# Approximate values from a learned model for possibly hypothetical materials (not simulated directly)

[ML-r2SCAN+rVV10] BaPdIn3 (No. 63): predicted bandgap = 0.00 eV
[ML-r2SCAN+rVV10 with HSE06 band edges] ScAuSn (110) [F-43m]/SeO2 (100) [P42/mbc] interface: valence band lineup (film measured from the substrate) = 3.23 eV
[ML-r2SCAN] Mg6Ge7 (R-3m), (11-26) surface: work function = 3.95 eV
[ML-r2SCAN with HSE06 band edges] Sr(SCN)2 (C2/c), N on S's site (remark: further charges may be stable): trap level E_t − E_v (-/0) = 1.71 eV
[ML-r2SCAN+rVV10] Pb(001) on Sr-ended SrHfO3(010) (orthorhombic perovskite structure) (remark: this method failed a lab check): work of separation = 0.49 J m-2
[ML-r2SCAN] HfRh3 on ZnO(0001): interfacial energy γ = -0.78 J m-2
[ML-r2SCAN with HSE06's shift] amorphous La46B44Ge10 oxide (remark: a learned potential made the glass; this method failed a lab check): predicted E_g (Tauc) = 5.98 eV
[ML-r2SCAN with HSE06 band edges] Mo3Ga in contact with GaN (000-1) (remark: this method failed a lab check): Schottky barrier height for electrons = 1.02 eV
[ML-r2SCAN+rVV10] SrCa2PbBr8 (No. 194): effective hole mass = 1.75 m0
[ML-r2SCAN] LaAl2Sn (No. 123): shear modulus of elasticity = 37.9 GPa
[ML-HSE06 + SOC] interface of GaAs0.4375P0.5625 with In0.0625Ga0.9375As0.875P0.125, coherently strained to (001)-oriented InP (remark: this method failed a lab check): valence band lineup (first layer measured from the second layer) = -0.07 eV
[ML-r2SCAN+rVV10 with HSE06 band edges] Sr2Ge (100) [Pnma]/Ca2Si (100) [Pnma] interface, fit 3: valence band lineup (film measured from the substrate) = -0.06 eV
[ML-r2SCAN] La2Sc3Sn4 (P21), neutral La vacancy, La-rich: E_form = 3.35 eV
[ML-RPBE] LaCo2Ru (R-3m), (0001) surface: adsorption energy of atomic sulfur at the GGA-RPBE level = -2.69 eV
[ML-r2SCAN] Si3Ge3C2O8 (R-3m), at 300 K: lattice thermal conductivity without isotope scattering = 20.9 W/mK
[ML-r2SCAN] AuGaS2 (I4mm): shear modulus of elasticity = 13.6 GPa